| Compound | Space group | Case | Method | Remark | Result |
|---|---|---|---|---|---|
| TiGe2N4 | P63/mmc | - | ML-DFT (r2SCAN) | - | predicted bandgap 1.03 eV |
| hexagonal CuV3Ga6 | P6_322 | neutral Cu monovacancy, Cu-rich growth conditions | ML-DFT (r2SCAN) | - | formation enthalpy 0.66 eV |
| 61.6SiO2-25.8La2O3-12.6HfO2 glass (mol%) | - | - | ML-r2SCAN+rVV10 | a learned potential made the glass | E_form -3.42 eV/atom |
| monoclinic Cs5RbTi2O7 | P2_1 | temperature: 300 | ML-DFT (r2SCAN) | - | direction-averaged phonon thermal conductivity of the isotopically pure crystal at room temperature from the Boltzmann transport equation with r2SCAN 0.46 W/m·K |